Q: What does ML-r2SCAN and r2SCAN+rVV10 give for tetragonal Lu4Hf2ZrS8O4 (P-42m)?
A: The electronic permittivity is 6.63.

Task: estimate the ML-r2SCAN+rVV10 result for the CuPd(110)/LaPO4(010) interface (remark: this method failed a lab check).
Answer: work of separation 0.69 J/m²

Q: What does ML-r2SCAN with hybrid band edges give for the a-Ca2Dy2O5/GaN interface (remark: a learned potential made the glass; this method failed a lab check; 4f levels left out)?
A: The electron barrier is 1.21 eV.

Task: estimate the ML-HSE06+D3 result for orthorhombic InAs3 (Pbcm).
Answer: energy of formation -0.06 eV per atom

Q: What does ML-r²SCAN give for ScTi4AlN2O8 (Cmcm) (remark: without LO-TO splitting)?
A: The top optical phonon is 837 cm⁻¹.

Q: What does ML-r2SCAN+rVV10 give for triclinic In4Sn3O12(001) on a tetragonal AgGaSe2(110) substrate (remark: this method failed a lab check)?
A: The work of separation is 1.04 J/m².

Q: What does ML-r2SCAN+rVV10 give for trigonal Ta2N(11-2-1) on a hexagonal Si3N4(0001) substrate (remark: this method failed a lab check)?
A: The work of separation is 3.95 J/m².

Q: What does ML-r2SCAN+rVV10 give for R-3m B6O(0001) on P42/nmc ZrO2(100) (remark: this method failed a lab check)?
A: The work of separation is 2.54 J/m².